Surrogate-model predictions

Formula; Functional; Interfacial work of separation [J/m2]
cubic SrPd₂ (100)/hexagonal Hf (0001); surrogate r2SCAN+rVV10; 3.4
monoclinic Al₂O₃ (100)/orthorhombic BaZnF₄ (010); surrogate r2SCAN+rVV10; 0.74